Calculated results with some random noise added

| Crystal | Symmetry | Case | Theory | Remark | Result |
|---|---|---|---|---|---|
| β-Ga2O3 | - | interstitial H next to interstitial O | approximate HSE06 | - | reaction energy gain for H_i(+1) + O_i(+1) → H_i–O_i(+2) -0.47 eV |
| o-HfO2 | Pca21 | nearest-neighbour pair of an extra O atom between lattice sites and substitutional Si on the Hf site | approximate HSE06 | some electrons of Si_Hf–O_i(-4) may be the host's own | binding energy for E_F pinned at the conduction band's bottom 0.34 eV |
| diamond cubic Si | - | Al on Si's site next to Zn on Si's site | approximate HSE06 | - | binding energy (positive if they attract) (Fermi level at the valence band's top) 1.07 eV |
| hexagonal La2O3 | P-3m1 | vacancy left by a missing La atom next to a single Hf atom replacing La | approximate HSE06 | the host may rearrange around v_La(0) | binding energy of the complex formed via Hf_La(+1) + v_La(0) → Hf_La–v_La(+1) 0.2 eV |
| AlAs | - | S_As-V_As pair in the +2 charge state, zinc-blende | approximate HSE06 | The guest and the vacancy have formal charges of one sign, so they may repel, and be kept together only by the definition | migration barrier (in all three dimensions) 2.17 eV |
| crystalline InGaZnO4, with Ga and Zn ordered in rows | - | complex of W in place of one In atom and an extra, interstitial O atom | approximate HSE06 | the host may rearrange around W_In–O_i(0) | equilibrium binding energy at the conduction band's bottom 1.56 eV |
| 4H-SiC | - | sulfur at a carbon site next to scandium at a silicon site | approximate HSE06 | - | binding energy of the complex formed via S_C(+2) + Sc_Si(-1) → S_C–Sc_Si(+1) 1.96 eV |
| Hf0.5Zr0.5O2 in hafnia's polar orthorhombic form, with Hf and Zr in alternate (001) planes | - | Sr in place of one Hf atom beside Al in place of one Hf atom | approximate HSE06 | the host may rearrange around Al_Hf–Sr_Hf(0); the host may rearrange around Al_Hf–Sr_Hf(-1) | ε(0/-1) − E_V 0.57 eV |
| α-Al2O3 | - | C on O's site next to Ti on Al's site | approximate HSE06 | - | pair binding energy at total charge +1 1.13 eV |
| WC-type TaN | - | Cu_Ta–V_Ta pair | approximate r2SCAN | 2 of the search's elastic bands or relaxations gave no result, which could hide a lower path | migration barrier (within the (0 0 1) plane) 2.69 eV |
| WS2 | P63/mmc | diffusing N interstitials, q = 0, bulk 2H, unpaired electrons: 1 | approximate HSE06 | - | migration enthalpy (within the (0 0 1) plane) 2.4 eV |
| α-quartz SiO2 | - | 1NN complex of P occupying one Si site with P on the Si sublattice | approximate HSE06 | the host may rearrange around P_Si–P_Si(0) | E_B (neutral) 2.99 eV |